{"compound": "Be₂Se₃Zn", "space_group": "Cc", "system": "point defect F(Se), growth conditions giving the lowest defect formation energy", "method": "ML-r2SCAN with HSE06 band edges", "remark": "further charges may be stable", "formation energy (E_F = E_g/2) [eV]": 2.1}
{"compound": "non-crystalline Ti₀.₄₄Ba₀.₂₇Hf₀.₁₉Si₀.₁O₁.₇₃", "method": "ML-r2SCAN+rVV10", "remark": "a learned potential made the glass", "Young's modulus [GPa]": 79}
{"compound": "NbH₂ on GaP(110)", "method": "ML-DFT (r2SCAN)", "γ_int [J/m^2]": 0.9}
{"compound": "scandium zirconate (Sc₄Zr₃O₁₂)", "space_group": "R3̄", "method": "ML-DFT (r2SCAN)", "remark": "without LO-TO splitting", "maximum zone-center phonon frequency (no LO-TO splitting) [cm^-1]": 736}
{"compound": "Se₂TeY₂", "space_group": "Cmcm", "method": "ML-DFT (r2SCAN)", "static k value": 19}
{"compound": "Fm-3m Ag(100) on P4/nmm PrOI(001)", "method": "ML-r2SCAN+rVV10", "remark": "this method failed a lab check", "ideal work of separation (W_sep) [J/m^2]": 0.4}
{"compound": "nickel metavanadate (NiV₂O₆)", "space_group": "C2/m", "system": "(101̄) surface", "method": "ML-DFT (r2SCAN)", "valence band maximum below the vacuum level [eV]": 7.8}
{"compound": "interface between amorphous Lu₀.₆Al₀.₄O₁.₅ and 1L MoS₂", "method": "ML-r2SCAN with hybrid band edges", "remark": "a learned potential made the glass; this method failed a lab check", "conduction-band edge of Lu₀.₆Al₀.₄O₁.₅ above that of MoS₂ [eV]": 3.1}
{"compound": "beta-AlCaF₆Na (303̄2)", "method": "ML-DFT (r2SCAN)", "surface energy per unit area [J/m^2]": 0.7}
{"compound": "a-SiO₂/a-HfO₂ heterostructure with a ternary oxide interlayer of 75 cation% Y and 25 cation% Al", "method": "ML-DFT (r2SCAN)", "remark": "a learned potential made the glass; this method failed a lab check; the HfO2 is largely crystalline", "threshold voltage shift [V]": -0.29}
{"compound": "Zr26TiO54", "space_group": "Fm-3m", "system": "Zr migration by the vacancy mechanism, charge: 2, path: the easiest", "method": "ML-HSE06 on a learned potential's paths", "migration barrier [eV]": 2.9}
{"compound": "Ni4Sn5PPd5Pt2", "space_group": "Amm2", "method": "ML-DFT (r2SCAN)", "free-carrier plasma frequency [eV]": 3.7}